Estimated by a model fitted to DFT

diamond cubic Si in Fd3̄m, interstitial Cr atom complexed with an interstitial F atom
functional: estimated HSE
pairing energy ((Crᵢ-Fᵢ)²⁺ formed from Crᵢ⁺ + Fᵢ⁺, energy released on pairing): -0.07 eV

β-Ga₂O₃, vacancy-mediated La diffusion on the Ga sublattice, charge state -3
functional: ML-r²SCAN
migration barrier: 2.31 eV

o-HfO₂ in Pca2₁, Be replacing Hf complexed with an interstitial Li atom
functional: ML-predicted HSE
pairing energy ((Be_{Hf}-Liᵢ)⁻ formed from Be_{Hf}²⁻ + Liᵢ⁺, energy released on pairing): 1.61 eV

alpha-Al₂O₃ in R3̄c, Si replacing Al complexed with an interstitial Cu atom
functional: ML-estimated HSE
pairing energy (neutral pair from neutral constituents, energy released on pairing): 3.42 eV

wurtzite ZnO in P6₃mc, C replacing Zn complexed with Cu replacing Zn
functional: ML-estimated HSE
remark: shallow levels aren't counted
charge-state transition level (+/2+) referenced to the VBM: 1.82 eV

tetragonal ZrO₂, vacancy-mediated Al diffusion on the Zr sublattice, charge state -5
functional: estimated HSE
migration barrier: 2.49 eV

cuprite Cu₂O, B replacing Cu complexed with S replacing O
functional: surrogate HSE
pairing energy (neutral pair from neutral constituents, energy released on pairing): 0.5 eV

rutile (TiO₂), Se replacing O complexed with an interstitial Ni atom
functional: ML-predicted HSE
pairing energy ((Se_{O}-Niᵢ)⁷⁺ formed from Se_{O}⁴⁺ + Niᵢ²⁺ + h⁺, energy released on pairing): -0.23 eV

ZnTe in F4̄3m, C replacing Te complexed with Mg replacing Zn
functional: ML-predicted HSE
remark: shallow levels aren't counted
charge-state transition level (2-/0) referenced to the VBM: 0.39 eV

4H-SiC in P63mc, vacancy of Si next to interstitial Ni
functional: ML-HSE
pairing energy (neutral pair from neutral constituents, energy released on pairing): 3.08 eV

orthorhombic Si₂N₂O, vacancy-mediated C diffusion on the N sublattice, charge state +2
functional: ML-predicted HSE
migration barrier: 4.05 eV

zincblende InP in F4̄3m, Fe replacing In complexed with Te replacing P
functional: estimated HSE
pairing energy ((Fe_{In}-Te_{P})⁺ formed from Fe_{In}⁰ + Te_{P}⁺, energy released on pairing): 0.21 eV

BeO in P63mc, Zr migration by the vacancy mechanism, wurtzite, on Be's site, paired with a vacancy of Be, charge -2
functional: ML-predicted r²SCAN
migration barrier: 2.53 eV

cubic GaAs, Cu replacing Ga complexed with Ge replacing Ga
functional: ML-estimated HSE
pairing energy ((Cu_{Ga}-Ge_{Ga})⁻ formed from Cu_{Ga}²⁻ + Ge_{Ga}⁺, energy released on pairing): 0.58 eV

HfSiO₄ in I4₁/amd, Ba replacing Hf complexed with Ga replacing Hf
functional: estimated HSE
remark: shallow levels aren't counted
charge-state transition level (-/0) referenced to the VBM: 0.84 eV

quartz (SiO₂) in P3₂21, N replacing O complexed with Te replacing O
functional: surrogate HSE
remark: shallow levels aren't counted
charge-state transition level (+/2+) under the CBM: 6.62 eV